Machine-learning estimates, not calculations

compound; theory; remark; work of separation [J/m²]
β-TeO3(01-12) covered by A15 Nb3Au(110); surrogate r2SCAN+rVV10; this method failed a lab check: work of separation; 7.5
hafnium(0001)/BaO-terminated cubic perovskite-type barium titanate (001) interface; surrogate r2SCAN+rVV10; this method failed a lab check: a work of adhesion's change between two substrates; 1.4